# A fitted model's guesses for known or invented materials (not calculations)

1. amorphous zinc lanthanum magnesium oxide (Zn$_{0.45}$La$_{0.35}$Mg$_{0.2}$O$_{1.175}$): ML-r²SCAN+rVV10 (remark: a learned potential made the glass) ρ 5.51 g cm⁻³
2. Zn$_{3}$V$_{4}$Nb$_{6}$O$_{24}$ [P$\bar{1}$, no. 2]: ML-HSE predicted band gap E$_{g}$ 2.60 eV